{"compound": "orthorhombic Ti₆In₅Sn", "space_group": "Immm", "method": "ML-r²SCAN", "compression modulus [GPa]": 101}
{"compound": "film of HfW₂ on Si (111), with interfacial Ga", "method": "ML-r²SCAN", "interface energy per unit area [J/m2]": 0.4}
{"compound": "monoclinic WP₅O₁₅", "space_group": "P2₁/m", "method": "ML-r2SCAN+U+rVV10", "hole mass [m_0]": 14}
{"compound": "amorphous Zr41Al32Mg27 oxide", "method": "ML-r²SCAN", "remark": "a learned potential made the glass", "static k value": 16}
{"compound": "monoclinic CaSrCoN₂(100) surface", "space_group": "C2/m", "method": "ML-r²SCAN", "ionization energy [eV]": 2.1}
{"compound": "amorphous Ge60Ti26La14 oxide", "method": "ML-r²SCAN", "remark": "a learned potential made the glass", "ΔE_form [eV/atom]": -2.6}
{"compound": "graphite/PtTe₂ monolayer junction", "method": "ML-r2SCAN+rVV10 with HSE06 band edges", "remark": "this method failed a lab check", "φBn [eV]": 0.6}
{"compound": "tetragonal Pd₁₂CuAu₃", "space_group": "P4/mmm", "method": "ML-r²SCAN", "ħω_p [eV]": 5.5}
{"compound": "glassy InSi₂Te₇", "method": "ML-r2SCAN+rVV10", "remark": "a learned potential made the glass", "elastic modulus [GPa]": 18}
{"compound": "GaSb₀.₈₇₅As₀.₁₂₅–AlSb₀.₇₅As₀.₂₅ heterointerface, (001) orientation, at the in-plane lattice constant of InP", "method": "ML-HSE06+SOC", "remark": "this method failed a lab check", "VBM of GaAs₀.₁₂₅Sb₀.₈₇₅ relative to AlAs₀.₂₅Sb₀.₇₅ [eV]": 0.6}
{"compound": "rhombohedral Ca₃V₂O₈", "space_group": "R3̄m", "system": "neutral v(Ca), Ca-rich regime", "method": "ML-r2SCAN+U", "formation energy [eV]": 10.2}
{"compound": "orthorhombic LiCa₇Cd₃As₇", "space_group": "Ibam", "method": "ML-r²SCAN", "hole mass [m_0]": 0.5}